Surrogate-model predictions

{"compound": "Nb(110) (Im-3m) on a Co2Al9(001) (P2_1/c) substrate", "method": "ML-r2SCAN+rVV10", "work of separation [J/m2]": 3.89}